Surrogate-model predictions

| Compound | Case | Theory | Remark | Result |
|---|---|---|---|---|
| silicon | Bi on Si's site next to interstitial Co | ML-estimated HSE06 | shallow levels aren't counted | transition level below conduction band (+2/+1) 0.43 eV |
| w-AlN | Be at an interstitial site with Li at a site normally held by Al as its nearest neighbour | estimated HSE06 | shallow levels aren't counted | depth of the 0/-2 level below the CBM 0.15 eV |
| wurtzite GaN | tellurium atom occupying a nitrogen site beside a manganese atom occupying a gallium site | ML-HSE06 | shallow levels aren't counted | charge transition level (+2/+1) below the conduction band minimum 2.7 eV |
| bixbyite In2O3 | Lu_In-C_i pair | ML-estimated HSE06 | shallow levels aren't counted | distance of the +2/+1 level below the conduction band 0.25 eV |